Hf_La in SrLa2O4 [Fd-3m, cubic] was studied in ML-r2SCAN with HSE06 band edges (remark: further charges may be stable), where its E(0/−) - E_VBM equals 5.06 eV.
Within ML-DFT-HSE06, Al_Ge in RuGe [P213, cubic] (remark: further charges may be stable) is found to have an E(0/−) - E_VBM of 0.01 eV.
Within ML-r2SCAN with HSE06 band edges, Y-site Mn in Y2O3 [#62] (remark: further charges may be stable) is found to have an E(0/−) - E_VBM of 2.27 eV.
Within ML-DFT-HSE06, Al_Nb in Zn2InNbN4 [Pc, monoclinic] (remark: further charges may be stable) is found to have an E(0/−) - E_VBM of 0.52 eV.